Surrogate-model predictions for real and hypothetical materials (not simulated directly)

Calculations on Pnma GdScO3(100) on F-43m CdS(110) with ML-r2SCAN+rVV10 with HSE06 band edges (remark: 4f levels left out) yield a valence band offset E$_v$(GdScO$_3$) − E$_v$(CdS) of -1.13 eV.
Calculations on trigonal TiHf$_3$O$_8$(10$\bar{1}$1) [#154] with ML-r2SCAN yield an ionisation energy of 7.24 eV.
Calculations on tetragonal TlAsO$_3$ [#114] with ML-r2SCAN yield a bulk elastic modulus of 21.7 GPa.
With ML-r2SCAN+rVV10 with HSE06 band edges, we obtain for the yttrium(0001)–ML bismuth oxychloride interface (remark: this method failed a lab check) an n-SBH of 0.33 eV.
With ML-r2SCAN+D4, we obtain for monoclinic HgY$_3$Sb$_5$Te$_2$S$_{11}$ [#15] a G-modulus of 15.6 GPa.
With ML-r2SCAN, we obtain for the (110) surface of Fr2CsScCl6 [Fm-3m] an E$_{surf}$ of 0.16 J/m^2.
Calculations on triclinic Bi$_4$CuFeO$_8$ [#2] with ML-r2SCAN yield a bulk elastic modulus of 48.3 GPa.
With ML-r2SCAN, we obtain for a (11$\bar{2}$3) slab of hexagonal gadolinium scandium oxide (GdScO$_3$) [#194] an E$_{surf}$ of 1.22 J/m^2.